Estimated by a model fitted to DFT

ML-estimated r2SCAN+rVV10 run on orthorhombic germanium selenide (001)/antiperovskite K3OI(110) finished: separation work = 0.33 J/m2
ML-estimated r2SCAN+rVV10 run on Zr(0001) on CaWO4(001) (scheelite structure) (remark: this method failed a lab check: a work of adhesion's change between two substrates) finished: ideal work of separation (W_sep) = 2.16 J/m2
ML-estimated r2SCAN+rVV10 run on fcc gold(110)/hexagonal Sc5Si3(10-10) finished: separation work = 3.6 J/m2
ML-estimated r2SCAN+rVV10 run on orthorhombic ruthenium diboride (110)/orthorhombic palladium monosilicide (111) finished: separation work = 3.25 J/m2
ML-estimated r2SCAN+rVV10 run on cubic zirconium nitride (100)/orthorhombic barium iodide (100) (remark: this method failed a lab check: work of separation) finished: separation work = 0.49 J/m2
ML-estimated r2SCAN+rVV10 run on δ-NbN(100)/orthorhombic yttrium monosilicide (001) finished: separation work = 1.64 J/m2
ML-estimated r2SCAN+rVV10 run on hcp thallium(10-10)/α-SrBr2(110) (remark: this method failed a lab check: work of separation) finished: separation work = 0.27 J/m2
ML-estimated r2SCAN+rVV10 run on D0a TaNi3(010)/orthorhombic LaAsTe(101) (remark: this method failed a lab check: work of separation) finished: separation work = 2.3 J/m2
ML-estimated r2SCAN+rVV10 run on orthorhombic Ca3VN3(010)/orthorhombic RuGa2(010) finished: separation work = 1.53 J/m2
ML-estimated r2SCAN+rVV10 run on Pnma HfSi(001) on Fm-3m Al(111) finished: separation work = 2.17 J/m2
ML-estimated r2SCAN+rVV10 run on loellingite iron diarsenide (001)/rhombohedral boron subphosphide (01-12) finished: separation work = 3.34 J/m2
ML-estimated r2SCAN+rVV10 run on Pb(001) on Bi2O3(−101) (bismite structure) (remark: this method failed a lab check: a work of adhesion's change between two substrates) finished: ideal work of separation (W_sep) = 0.55 J/m2
ML-estimated r2SCAN+rVV10 run on cubic potassium bromide (100)/sillenite Bi12GeO20(100) finished: separation work = 0.44 J/m2
ML-estimated r2SCAN+rVV10 run on P63/mmc Co(10-10) on Fm-3m LaSb(100) finished: separation work = 2.28 J/m2
ML-estimated r2SCAN+rVV10 run on trigonal Ti3O(10-10)/fluorite-type nickel disilicide (110) finished: separation work = 3.03 J/m2
ML-estimated r2SCAN+rVV10 run on tetragonal Ti5Te4(110)/cubic TiIr3(100) finished: separation work = 2.68 J/m2
ML-estimated r2SCAN+rVV10 run on A15 Nb3Au(100)/cubic TiRu(110) finished: separation work = 4.35 J/m2
ML-estimated r2SCAN+rVV10 run on trigonal titanium ditelluride (0001)/hexagonal molybdenum mononitride (11-20) finished: separation work = 1.24 J/m2
ML-estimated r2SCAN+rVV10 run on cubic sodium bromide (100)/tetragonal cadmium tin arsenide (110) finished: separation work = 0.29 J/m2
ML-estimated r2SCAN+rVV10 run on rhombohedral diyttrium carbide (0001)/proustite silver thioarsenite (11-20) (remark: this method failed a lab check: work of separation) finished: separation work = 2.69 J/m2
ML-estimated r2SCAN+rVV10 run on α-SrUO4(01-12)/β-ZrMo2O8(20-1) finished: separation work = 1.25 J/m2
ML-estimated r2SCAN+rVV10 run on Pm-3m Ti3AlN(111) on Pm-3m ThRh3(111) finished: separation work = 4.72 J/m2
ML-estimated r2SCAN+rVV10 run on rock-salt lanthanum bismuthide (100)/hexagonal NbAu2(10-10) finished: separation work = 2.45 J/m2
ML-estimated r2SCAN+rVV10 run on R-3m Y2C(10-14) on R-3m PdCoO2(0001) finished: separation work = 4.78 J/m2